Surrogate-model predictions

- zinc-blende GaAs, extra, interstitial Be atom beside C on the Ga site: ML-HSE06 binding energy (Fermi level at the conduction band's bottom) 1.87 eV
- wurtzite GaN, nearest-neighbour configuration of the Zr-on-Ga substitution and substitutional Cd on the Ga site: ML-estimated HSE06 (remark: shallow levels aren't counted) transition level for +1/0 relative to the VBM 0.07 eV